Estimates, from a fitted model

Columns: ML-estimated band gap [eV]; ML-estimated volume per atom [Å^3]; ML-estimated thermal conductivity λ [W/(m K)]; ML-estimated formation energy [eV/atom]; ML-estimated linear thermal expansion coefficient [10⁻⁶/K]
As₄Ca₃O₁₆Sr₃ 5.2 13.5 2.05 -2.63 12.8
cesium titanium tungsten oxide (CsTi₀.₃W₁.₇O₆) 3.3 15.5 1.42 -2.38 11.5
AlSn2SbSe5 1.2 27 0.70 -0.55 13.7
IrOS 1.1 13.5 14.9 -0.67 6.3
NaP₂SmTe₆ 1.1 31 0.72 -0.60 19.1
CaGeN₁.₉₄C₀.₀₆ 3.7 13.3 8.3 -0.81 7.5
potassium sodium antimonide (K₀.₈Na₀.₂Sb) 0.8 36 0.74 -0.43 31.6
Sb0.96As0.04S 1.3 25 1.05 -0.26 19.1
calcium gallium osmium oxide (Ca₂GaOsO₆) 1.6 11.5 3.35 -2.38 9.8
NiSiSF 2.0 15.3 6.1 -1.32 12.9
BaDy₁.₈₄Nd₀.₁₆CoO₅ 2.2 13.9 1.75 -3.11 11.4
BaCdOSe (Cmcm, orthorhombic) 2.5 24 1.69 -1.89 13.4
lead silver selenide (Pb₀.₃Ag₀.₇Se) 0.48 25 1.82 -0.19 13.8
copper indium gallium sulfide (CuIn₀.₈₉Ga₀.₁₁S₂) 1.5 21 4.09 -0.63 8.6
La2Co0.85Cu0.15O4 2.8 13.8 2.69 -3.03 12.6
Rb2As2Pd 1.0 31 0.91 -0.56 31.8
Ba₂S₂Se₂Sn (P2₁/m, monoclinic) 2.2 31 0.97 -1.65 14.0
In₀.₁₂₂B₀.₈₇₈Sb₀.₈₉P₀.₁₁ (F4̄3m, cubic) 1.2 18.5 25.1 0.13 5.1
Ge₀.₈₇₂₁C₀.₀₉₆₉Ga₀.₀₂₆Mo₀.₀₀₅O₂ 4.9 12.9 4.89 -1.88 8.5
terbium cadmium phosphide (TbCd₃P₃) 1.0 23 2.78 -0.61 10.8
EuHgSnSe4 (Ama2) 1.8 29 0.62 -0.93 13.5
barium strontium cerium oxide (Ba₀.₉₉Sr₀.₀₁CeO₃) (Pnma, orthorhombic) 4.1 17.0 3.24 -3.52 9.2
BeIn₂Si₀.₉₆Ge₀.₀₄S₆ 3.2 21 1.48 -0.88 9.3
Bi₃KS₃Te₂ 0.51 30 0.67 -0.48 19.3